1. Cs2PaSe4Y (space group P2/m), (011) facet: ML-r2SCAN+rVV10 surface energy 0.49 J/m²